{"compound": "I41/amd YSi2(001) on F-43m BeTe(100), fit 2", "method": "ML-r2SCAN+rVV10 with HSE06 band edges", "remark": "this method failed a lab check", "hole barrier [eV]": 0.61}
{"compound": "Sc2CoV3Si4", "space_group": "P3m1", "method": "ML-DFT-r2SCAN", "remark": "probably metallic, and in good metals electrons carry most of the heat", "minimum lattice thermal conductivity [W/(m K)]": 1.56}